Surrogate-model predictions

zinc-blende GaP, Sn on the Ga site beside Si at a Ga site by estimated HSE06 -> binding energy (positive if they attract) (Si_Ga(+1) + Sn_Ga(+1) → Si_Ga–Sn_Ga(+2)) -0.31 eV
wurtzite BeO [P63mc], Ge-on-Be substitution adjacent to one In atom in place of a host Be atom by ML-estimated HSE06 -> complex binding energy with E_F at mid-gap -0.47 eV
CaF2 [Fm-3m], nearest-neighbor pair of a F atom at an interstitial site and Ga on the Ca site by ML-HSE06 -> binding energy with the Fermi level at mid-gap 0.89 eV
zinc-blende GaSb, one N atom in place of a host Sb atom next to one H atom in an interstitial position by ML-estimated HSE06 -> binding energy (positive if they attract) (between neutral defects) 1.48 eV
zinc-blende InP [F-43m], Ca replacing an In atom paired with a V_In vacancy by ML-estimated HSE06 -> fixed-charge binding energy for Ca_In(-1) + v_In(-2) → Ca_In–v_In(-3) -0.26 eV
cubic Y2O3 [Ia-3], Ag at a site normally held by Y and an extra Be atom between lattice sites side by side by estimated HSE06 -> binding energy (positive if they attract) (Ag_Y(-2) + Be_i(0) → Ag_Y–Be_i(-2)) 0.64 eV
tetragonal SrTiO3 [I4/mcm], first-neighbour pair formed by one Zn atom in place of a host Sr atom and Zn occupying one Sr site by estimated HSE06 -> binding energy evaluated at the host's own trapped hole's level 0.31 eV
c-In2O3, Mo on In's site next to Si on In's site by ML-estimated HSE06 -> binding energy (positive if they attract) (Mo_In(+1) + Si_In(+1) → Mo_In–Si_In(+2)) -0.07 eV
A-La2O3, first-neighbour pair formed by the W-on-La substitution and the O vacancy by estimated HSE06 -> binding energy of the -1 complex 0.96 eV
bulk 2H-MoS2, substitutional Mg on the Mo site next to one As atom in place of a host Mo atom by ML-HSE06 -> binding energy (attraction positive) for As_Mo(0) + Mg_Mo(0) → As_Mo–Mg_Mo(0) 0.87 eV
alpha-quartz SiO2, Fe_i-Na_i pair by ML-predicted HSE06 -> binding energy in the neutral charge state 1.11 eV
rock-salt MgO, single Cl atom replacing O adjacent to the Al_Mg substitutional defect by ML-predicted HSE06 -> association energy for Al_Mg(+1) + Cl_O(+1) + 2 e⁻ → Al_Mg–Cl_O(0) 0.34 eV
wurtzite ZnO, Li on Zn's site next to interstitial K by ML-predicted HSE06 -> complex binding energy, Li_Zn(-1) + K_i(+1) → Li_Zn–K_i(0) 0.85 eV
α-SnO [P4/nmm], N_O-Mn_i pair by estimated HSE06 -> binding energy at E_F = mid-gap 1.02 eV
C [Fd-3m], interstitial F next to interstitial O by surrogate HSE06 -> binding energy (positive if they attract) (between neutral defects) 1.63 eV
sphalerite ZnTe, Se at a site normally held by Te adjacent to a vacant Zn site by ML-predicted HSE06 -> fixed-charge binding energy for Se_Te(0) + v_Zn(-1) → Se_Te–v_Zn(-1) 0.23 eV
zinc-blende GaAs, 1NN complex of Al on the Ga sublattice with As occupying one Ga site by ML-predicted HSE06 -> binding energy associated with Al_Ga(0) + As_Ga(0) → Al_Ga–As_Ga(0) 0.08 eV
β-Si₃N₄, vanadium interstitial paired with nitrogen-site sulfur by estimated HSE06 -> binding energy Eb (positive means attraction) for neutral defects 1.53 eV
CuAu-type InGaAs2, Fe occupying one Ga site next to Te on the As sublattice, an ordered alloy by ML-predicted HSE06 -> charge-neutral pair binding energy 0.82 eV
α-Al2O3 [R-3c], vacancy on the Al sublattice next to C substituting for O by ML-HSE06 -> binding energy, neutral complex from neutral partners 7.72 eV
SiGe, ordered as zinc blende (the real alloy is random), P substituting for Ge and the Hf-on-Si substitution on neighbouring sites by estimated HSE06 -> binding energy evaluated at the valence band's top 0.41 eV
wurtzite GaN, interstitial Ga next to interstitial N by estimated HSE06 -> binding energy for Ga_i(+2) + N_i(0) → Ga_i–N_i(+2) 2.69 eV
InGaZnO4 [P2/m], interstitial Fe next to interstitial In, an ordered alloy by ML-HSE06 -> energy gain upon Fe_i(0) + In_i(+1) → Fe_i–In_i(+1) 0.51 eV
rutile GeO2, Be on Ge's site next to Ti on Ge's site by estimated HSE06 -> charge-conserving binding energy for Be_Ge(0) + Ti_Ge(0) → Be_Ge–Ti_Ge(0) 0.27 eV